At the ML-r²SCAN with hybrid band edges level, an amorphous Ba0.6Si0.4O1.2N0.13 gate dielectric on GaN (remark: a learned potential made the glass; this method failed a lab check) shows a conduction band offset (Ba0.6Si0.4O1.2N0.13 relative to GaN) of 1.79 eV. At the ML-r²SCAN with hybrid band edges level, an amorphous Mg0.7Sc0.3O1.15 gate dielectric on Ge (remark: a learned potential made the glass; this method failed a lab check) shows a conduction band offset (Mg0.7Sc0.3O1.15 relative to Ge) of 2.58 eV. At the ML-r²SCAN with hybrid band edges, after melting in r²SCAN level, an amorphous Ta0.6La0.4O2.1 gate dielectric on GaAs (remark: this method failed a lab check) shows a conduction band offset (Ta0.6La0.4O2.1 relative to GaAs) of 1.71 eV. According to ML-r²SCAN with hybrid band edges, amorphous Ti0.7La0.3O1.85 on monolayer MoSe2 (remark: a learned potential made the glass; this method failed a lab check) has a conduction band offset (Ti0.7La0.3O1.85 relative to MoSe2) of 1.20 eV. At the ML-r²SCAN with hybrid band edges level, an amorphous Ca0.6Sn0.4O1.4 gate dielectric on 4H-SiC (remark: a learned potential made the glass; this method failed a lab check) shows a conduction band offset (Ca0.6Sn0.4O1.4 relative to 4H-SiC) of -1.19 eV. At the ML-r²SCAN with hybrid band edges level, an amorphous Ga0.5Si0.5O1.5N0.17 gate dielectric on 4H-SiC (remark: a learned potential made the glass; this method failed a lab check) shows a conduction band offset (Ga0.5Si0.5O1.5N0.17 relative to 4H-SiC) of 0.52 eV. According to ML-r²SCAN with hybrid band edges, amorphous Ga2Zr2O7 on InP (remark: a learned potential made the glass; this method failed a lab check) has a conduction band offset (Ga2Zr2O7 relative to InP) of 1.86 eV. At the ML-r²SCAN with hybrid band edges level, amorphous Sc0.9Ba0.1O1.45 on GaN (remark: a learned potential made the glass; this method failed a lab check) shows a conduction band offset (Sc0.9Ba0.1O1.45 relative to GaN) of 1.83 eV. According to ML-r²SCAN with hybrid band edges, an amorphous SiZnO3 gate dielectric on monolayer MoS2 (remark: a learned potential made the glass; this method failed a lab check) has a conduction band offset (SiZnO3 relative to MoS2) of 1.71 eV. According to ML-r²SCAN with hybrid band edges, an amorphous Ti0.9La0.1O1.95 gate dielectric on Ge (remark: a learned potential made the glass; this method failed a lab check) has a conduction band offset (Ti0.9La0.1O1.95 relative to Ge) of 1.24 eV. According to ML-r²SCAN with hybrid band edges, an amorphous Nb0.9Hf0.1O2.1N0.23 gate dielectric on Si3Ge (remark: a learned potential made the glass; this method failed a lab check) has a conduction band offset (Nb0.9Hf0.1O2.1N0.23 relative to Si3Ge) of 0.23 eV. At the ML-r²SCAN with hybrid band edges level, an amorphous Nb0.6Pr0.4O2.1 gate dielectric on GaN (remark: a learned potential made the glass; this method failed a lab check; 4f levels left out) shows a conduction band offset (Nb0.6Pr0.4O2.1 relative to GaN) of 1.22 eV. At the ML-r²SCAN with hybrid band edges level, an amorphous Al0.6Zn0.4O1.3 gate dielectric on 4H-SiC (remark: a learned potential made the glass; this method failed a lab check) shows a conduction band offset (Al0.6Zn0.4O1.3 relative to 4H-SiC) of -0.20 eV. At the ML-r²SCAN with hybrid band edges level, an amorphous Tm0.6Nb0.4O1.9 gate dielectric on GaN (remark: a learned potential made the glass; this method failed a lab check; 4f levels left out) shows a conduction band offset (Tm0.6Nb0.4O1.9 relative to GaN) of 1.14 eV. At the ML-r²SCAN with hybrid band edges level, an amorphous Mg0.7Ga0.3O1.15 gate dielectric on GaN (remark: a learned potential made the glass; this method failed a lab check) shows a conduction band offset (Mg0.7Ga0.3O1.15 relative to GaN) of 0.67 eV. At the ML-r²SCAN with hybrid band edges level, an amorphous Si0.6Ca0.4O1.6 gate dielectric on 4H-SiC (remark: a learned potential made the glass; this method failed a lab check) shows a conduction band offset (Si0.6Ca0.4O1.6 relative to 4H-SiC) of 1.94 eV. At the ML-r²SCAN with hybrid band edges level, an amorphous ScYO3 gate dielectric on InAs (remark: a learned potential made the glass; this method failed a lab check) shows a conduction band offset (ScYO3 relative to InAs) of 3.33 eV. According to ML-r²SCAN with hybrid band edges, amorphous Sc0.8Ho0.2O1.09N0.27 on GaN (remark: a learned potential made the glass; this method failed a lab check; 4f levels left out) has a conduction band offset (Sc0.8Ho0.2O1.09N0.27 relative to GaN) of 1.26 eV. According to ML-r²SCAN with hybrid band edges, amorphous Sc0.8Si0.2O1.6 on GaAs (remark: a learned potential made the glass; this method failed a lab check) has a conduction band offset (Sc0.8Si0.2O1.6 relative to GaAs) of 2.37 eV. At the ML-r²SCAN with hybrid band edges level, an amorphous Si0.9Hf0.1O2 gate dielectric on Si (remark: a learned potential made the glass; this method failed a lab check) shows a conduction band offset (Si0.9Hf0.1O2 relative to Si) of 2.95 eV. According to ML-r²SCAN with hybrid band edges, an amorphous Ga0.6Al0.4O1.5 gate dielectric on 4H-SiC (remark: a learned potential made the glass; this method failed a lab check) has a conduction band offset (Ga0.6Al0.4O1.5 relative to 4H-SiC) of -0.46 eV. At the ML-r²SCAN with hybrid band edges level, an amorphous Al0.9Tm0.1O1.5 gate dielectric on InAlAs2 (remark: a learned potential made the glass; this method failed a lab check; 4f levels left out) shows a conduction band offset (Al0.9Tm0.1O1.5 relative to InAlAs2) of 1.91 eV. According to ML-r²SCAN with hybrid band edges, an amorphous B0.6Hf0.4O1.7 gate dielectric on GaN (remark: a learned potential made the glass; this method failed a lab check) has a conduction band offset (B0.6Hf0.4O1.7 relative to GaN) of 3.12 eV. According to ML-r²SCAN with hybrid band edges, an amorphous Ta0.6Zr0.4O2.3 gate dielectric on 4H-SiC (remark: a learned potential made the glass; this method failed a lab check) has a conduction band offset (Ta0.6Zr0.4O2.3 relative to 4H-SiC) of 0.33 eV. At the ML-r²SCAN with hybrid band edges level, amorphous Si0.8In0.2O1.9 on GaN (remark: a learned potential made the glass; this method failed a lab check) shows a conduction band offset (Si0.8In0.2O1.9 relative to GaN) of 1.69 eV. According to ML-r²SCAN with hybrid band edges, an amorphous Ba0.8Ge0.2O1.2 gate dielectric on 4H-SiC (remark: a learned potential made the glass; this method failed a lab check) has a conduction band offset (Ba0.8Ge0.2O1.2 relative to 4H-SiC) of -0.07 eV. According to ML-r²SCAN with hybrid band edges, amorphous Hf0.9Mg0.1O1.9 on monolayer MoS2 (remark: a learned potential made the glass; this method failed a lab check) has a conduction band offset (Hf0.9Mg0.1O1.9 relative to MoS2) of 2.49 eV. At the ML-r²SCAN with hybrid band edges level, an amorphous Ti0.8Ba0.2O1.8 gate dielectric on GaN (remark: a learned potential made the glass; this method failed a lab check) shows a conduction band offset (Ti0.8Ba0.2O1.8 relative to GaN) of 1.04 eV. At the ML-r²SCAN with hybrid band edges level, amorphous Ba0.9Zr0.1O1.1 on InAlAs2 (remark: a learned potential made the glass; this method failed a lab check) shows a conduction band offset (Ba0.9Zr0.1O1.1 relative to InAlAs2) of 1.06 eV. According to ML-r²SCAN with hybrid band edges, an amorphous P0.5Si0.5O1.07N0.46 gate dielectric on InP (remark: a learned potential made the glass; this method failed a lab check) has a conduction band offset (P0.5Si0.5O1.07N0.46 relative to InP) of 4.29 eV. According to ML-r²SCAN with hybrid band edges, an amorphous SrO gate dielectric on Ga2AsP (remark: a learned potential made the glass; this method failed a lab check) has a conduction band offset (SrO relative to Ga2AsP) of 0.66 eV. At the ML-r²SCAN with hybrid band edges level, an amorphous Y0.6B0.4O1.29N0.14 gate dielectric on monolayer WSe2 (remark: a learned potential made the glass; this method failed a lab check) shows a conduction band offset (Y0.6B0.4O1.29N0.14 relative to WSe2) of 2.58 eV.